* aluminum fluoride AlF3 (P6/mmm, #191): ML-DFT-r2SCAN effective hole mass 4.1 m₀
* BiN2F5 (Immm, #71): ML-r2SCAN+rVV10 effective hole mass 9.4 m₀
* copper calcium chloride CuCaCl4 (P21/c, #14): ML-r2SCAN+rVV10 effective hole mass 9.6 m₀
* ScGaS2 (R-3m): ML-DFT-r2SCAN effective hole mass 0.274 m₀
* titanium mercury oxide TiHgO3 (P-31c, #163): ML-r2SCAN, without spin-orbit coupling, averaged at 300 K, over all directions average hole effective mass 1.44 m₀
* YBr2F (P63/mmc, #194): ML-r2SCAN+rVV10 effective hole mass 1.40 m₀
* yttrium indium nitride Y4InN5 (P21, #4): ML-DFT-r2SCAN effective hole mass 1.08 m₀
* Ba3ZnNb32O56 (P1): ML-DFT-r2SCAN effective hole mass 9.5 m₀
* silver cadmium gallium telluride AgCdGaTe3 (C2221, #20): ML-DFT-r2SCAN effective hole mass 0.53 m₀
* Bi2NF3 (Ibam, #72): ML-DFT-r2SCAN effective hole mass 1.64 m₀
* indium selenide InSe3 (P1, #1): ML-DFT-r2SCAN effective hole mass 1.79 m₀
* RuTe3O7Cl (P21/c, #14): ML-r2SCAN+U+rVV10 effective hole mass 6.5 m₀